# Output of a DFT surrogate for known or invented materials

NpPa3Sn24O48 (Cc)
functional: ML-r2SCAN+U
hole eff. mass: 21.2 mₑ